| Formula | Space group | Case | Functional | Result |
|---|---|---|---|---|
| Hf3Be3Zn3Si6N16 | I-4 | - | ML-r²SCAN | E_f -1.21 eV per atom |
| Mn5Se7Ti9 | I4/m, tetragonal | Se_Mn–Mn_Se double antisite, charge: 0 | ML-r²SCAN | antisite pair formation energy (nearby sites) 2.53 eV |